# Values estimated by a neural network

[ML-r2SCAN] Cu₃TaLi₄P₄ in P4̄3m (remark: without LO-TO splitting): top optical phonon = 459 cm-1
[ML-r²SCAN+rVV10] amorphous Zr₀.₄₄Al₀.₃₅Hf₀.₂₁O₁.₈₂ (remark: a learned potential made the glass): density = 5.8 g/cm³
[ML-r2SCAN] Ti₈Ta₄Ba₃S₂₄ in R3̄m: phonon-limited resistivity at 300 K = 187 μΩ cm
[ML-r²SCAN+rVV10 with HSE06 band edges] TeSe₅ in C2, Cl(Se), growth conditions giving the lowest defect formation energy (remark: further charges may be stable): formation energy with Fermi level in mid gap = 1.3 eV